Surrogate-model predictions

diamond-cubic germanium, substitutional Au atom complexed with a substitutional Br atom / ML-HSE06 (remark: shallow levels aren't counted) / transition level above valence band (+1/0): 0.39 eV
wurtzite GaN (P63mc), Sn on Ga's site next to interstitial C / ML-HSE06 (remark: shallow levels aren't counted) / transition level above valence band (+1/0): 2.33 eV
monoclinic hafnia (P2₁/c), substitutional B impurity at the Hf site complexed with a substitutional Na impurity at the Hf site / estimated HSE06 (remark: shallow levels aren't counted) / transition level above valence band (0/-1): 0.96 eV
theta-aluminum oxide, vacant Al site complexed with a vacant Al site / ML-estimated HSE06 (remark: shallow levels aren't counted) / transition level above valence band (-2/-3): 2.31 eV
MgO (Fm-3m), C on O's site next to Sc on Mg's site / estimated HSE06 (remark: shallow levels aren't counted) / transition level above valence band (+2/+1): 1.77 eV
anatase TiO2 (I41/amd), C on O's site next to Si on Ti's site / surrogate HSE06 (remark: shallow levels aren't counted) / transition level above valence band (+1/-2): 3.46 eV
bixbyite In2O3 (Ia-3), Ca on In's site next to Si on In's site / surrogate HSE06 (remark: shallow levels aren't counted) / transition level above valence band (+1/0): 0.7 eV
2H-tungsten diselenide, substitutional Li impurity at the W site complexed with a substitutional Mg impurity at the W site / ML-HSE06 (remark: shallow levels aren't counted) / transition level above valence band (+1/0): 0.02 eV
rhombohedral LaAlO3 (R-3c), N on O's site next to Ta on Al's site / ML-HSE06 (remark: shallow levels aren't counted) / transition level above valence band (0/-1): 5.14 eV
wurtzite zinc oxide (P6₃mc), substitutional C impurity at the Zn site complexed with a substitutional Mo impurity at the Zn site / ML-HSE06 (remark: shallow levels aren't counted) / transition level above valence band (+5/+4): 0.54 eV
c-silicon, substitutional P atom complexed with Cr at an interstitial site / ML-estimated HSE06 (remark: shallow levels aren't counted) / transition level above valence band (+1/0): 1.11 eV
monoclinic zirconium dioxide (P2₁/c), substitutional Al impurity at the Zr site complexed with a substitutional Na impurity at the Zr site / ML-predicted HSE06 (remark: shallow levels aren't counted) / transition level above valence band (0/-1): 0.75 eV
HZO (Pc), substitutional Zn impurity at the Hf site complexed with F at an interstitial site, chemically ordered alloy / estimated HSE06 (remark: shallow levels aren't counted) / transition level above valence band (0/-1): 0.99 eV
hexagonal lanthana, substitutional Hf impurity at the La site complexed with a substitutional Ti impurity at the La site / surrogate HSE06 (remark: shallow levels aren't counted) / transition level above valence band (+2/+1): 3.9 eV
wurtzite beryllium oxide, substitutional Ga impurity at the O site complexed with a substitutional S impurity at the O site / ML-HSE06 (remark: shallow levels aren't counted) / transition level above valence band (0/-1): 4.39 eV
zincblende zinc selenide, substitutional Nb impurity at the Zn site complexed with a substitutional P impurity at the Zn site / ML-HSE06 (remark: shallow levels aren't counted) / transition level above valence band (+2/0): 1.34 eV